Please note that all values here are machine-learned estimates of the indicated method's results, not actual calculations or measurements. Some random noise has been added.

Evaluating the solute segregation energy (energy with the dopant at its preferred interface site less that with it in the semiconductor) for tin on a host lattice site at the buried interface of CuAl (relaxed from COD 9017528)-covered Si(111) (remark: an idealized interface) with estimated r2SCAN gives about -0.23 eV.
We consider an interstitial boron atom located at the Si(001)/amorphous Ta0.9Nb0.1O2.5 boundary (remark: an idealized interface; a learned potential made the glass), for which the estimated r2SCAN solute segregation energy (energy with the dopant at its preferred interface site less that with it in the semiconductor) is -3.08 eV.
Question: For one boron atom in place of a host Ge atom at the plane of contact between TaGe2 and Ge(110) (remark: an idealized interface), what is the segregation energy (minimum dopant energy over interface sites minus its energy within the semiconductor) in estimated r2SCAN? Answer: about -0.2 eV.
The estimated r2SCAN value of the minimum segregation energy (interface minus semiconductor interior, at the most favourable site) for one tellurium atom in place of a host Ge atom sitting between the Yb3Si5 film and the Ge(001) surface (remark: an idealized interface) is -2.6 eV.
If estimated r2SCAN is used for the S_Ge substitutional defect placed at the RhSi-on-Ge(001) interface (remark: an idealized interface), the resulting segregation energy (negative when the best interface site is more stable than a site inside the semiconductor) is -2.9 eV.
